Estimates, from a fitted model

Each compound, then its ML-estimated volume per atom [Å^3]
SrFeIrO6, 13.46
Ru$_3$Ta$_2$Cl$_{18}$O$_7$, 23.2
TmRh3C3 (P63/mmc), 12.29
Ba2LaGaCu2O7, 14.10
Nb$_3$Cs, 27.2
Tm$_3$Pr$_2$K$_3$O$_9$, 16.37
Mo$_{0.7}$W$_{0.3}$C (P$\bar{6}$m2), 10.28
Ag$_2$Ga$_2$V$_6$O$_{19}$, 13.68
K$_2$Se$_2$O$_7$, 16.56
Ga$_2$H$_6$C$_3$Bi$_3$O$_9$, 12.53
CaNi2SO6 (Fm-3m), 11.33
Bi$_8$SbAuCl$_9$, 29.7
NbMnH$_6$NO$_5$, 8.89
CuBa$_2$Si$_2$ClO$_7$, 16.01
Rh$_2$In, 15.51
Pd$_4$Cu$_3$EuCl$_{12}$ (Im$\bar{3}$), 22.4
NaH$_3$C$_3$IN$_3$O$_3$, 13.92
BeSrLiSi$_2$O$_6$F, 11.58
TiLiB$_5$O$_{11}$F, 10.70
AlTlGeO$_4$, 15.71
Sr$_{0.96}$Eu$_{0.04}$HI, 27.0
Al$_2$Sr$_4$NaB$_8$Br$_3$O$_{18}$, 13.20
PRuV (Pnma), 12.96
Ni$_{0.97}$B$_{0.03}$, 10.72
Cs$_2$H$_4$C$_{13}$Se$_2$F, 15.47
BaDyCd2HSe5, 25.3
Mo$_9$Cu$_3$BaO$_{31}$, 14.39
SrFeSiO4, 13.19
NiFeCsF$_6$, 15.55
Gd2P5Pd8, 15.88
Cr$_2$Na$_7$Sb$_2$AgO$_{15}$, 13.09
Ge2O13Rb3Ta3, 14.76